Estimates, from a fitted model

For each compound: ML-estimated lattice thermal conductivity [W/(m K)]; ML-estimated bulk modulus [GPa]; ML-estimated thermal conductivity [W/mK]
I4/mmm LuRh2Sn2: 3.48 129 21.5
Cd2Te4Hg3S: 0.465 45.1 0.54
CsZnN: 2.64 37.1 2.96
Y2GeP: 6.3 86 10.9
Cu0.0094Ag0.0006Bi2S3: 1.01 37.0 0.85
ZrCuSn: 5.2 103 15.7
Ru0.95Co0.05S1.9: 19.0 187 15.2
Si2S: 20.1 39.0 17.3
Fe3Ti: 19.0 162 22.2
CdSnSb2: 2.74 47.9 3.41
CuIn0.12Al0.88Te2: 4.59 51 3.44
SrMg2Pd: 2.21 39.8 35.3
P31m I3Bi4S2: 0.60 22.3 0.55
ZnAg2GeSe4: 0.492 51 0.59
ErBe2Bi2 (P-3m1, no. 164): 8.2 61 6.3
LuNi0.9Co0.1Sb: 4.02 106 2.99